ML-r2SCAN+U gives CaZr2CrSnO9 (P-1) (remark: without LO-TO splitting) a highest zone-center phonon frequency of 764 cm⁻¹.

ML-r²SCAN gives CaRh2B2 (Fddd) (remark: without LO-TO splitting) a highest zone-center phonon frequency of 766 cm⁻¹.

ML-r²SCAN predicts that LaPt2Ge2 (I4/mmm) (remark: without LO-TO splitting) has a highest zone-center phonon frequency of 221 cm⁻¹.

ML-r²SCAN predicts that Cs6V3Cr2S12 (Fmmm) (remark: without LO-TO splitting) has a highest zone-center phonon frequency of 488 cm⁻¹.

ML-r2SCAN+U gives CuFe2(AsO4)2(ONa)2 (P-1) (remark: without LO-TO splitting) a highest zone-center phonon frequency of 896 cm⁻¹.

ML-r²SCAN predicts that Cs9Ga3CuSe10 (C2/c) (remark: without LO-TO splitting) has a highest zone-center phonon frequency of 275 cm⁻¹.

ML-r2SCAN+rVV10 predicts that MgSb2S4 (C2/m) (remark: without LO-TO splitting) has a highest zone-center phonon frequency of 355 cm⁻¹.

ML-r2SCANh predicts that ordered Mg0.8Hg0.2Se (R3m) (remark: without LO-TO splitting) has a highest zone-center phonon frequency of 329 cm⁻¹.

ML-r2SCANh predicts that Ba2PuCu2As4Se8 (C2) (remark: without LO-TO splitting) has a highest zone-center phonon frequency of 273 cm⁻¹.

ML-r²SCAN predicts that Sr3(BiO3)2 (I4_1/amd) (remark: without LO-TO splitting) has a highest zone-center phonon frequency of 581 cm⁻¹.

ML-r2SCAN+rVV10 gives Na2SnGe3As3P (Pmc21) (remark: without LO-TO splitting) a highest zone-center phonon frequency of 327 cm⁻¹.

ML-r²SCAN gives Ir24Ge2O3 (P-1) (remark: without LO-TO splitting) a highest zone-center phonon frequency of 384 cm⁻¹.

ML-r2SCAN+rVV10 predicts that K2BiSbTe4 (R-3m) (remark: without LO-TO splitting) has a highest zone-center phonon frequency of 152 cm⁻¹.

ML-r2SCAN+U gives KNiO2 (P-1) (remark: without LO-TO splitting) a highest zone-center phonon frequency of 709 cm⁻¹.

ML-r²SCAN gives zinc peroxide (Pa-3) (remark: without LO-TO splitting) a highest zone-center phonon frequency of 888 cm⁻¹.

ML-r²SCAN predicts that soddyite (U2SiO8·2H2O) (remark: without LO-TO splitting) has a highest zone-center phonon frequency of 3706 cm⁻¹.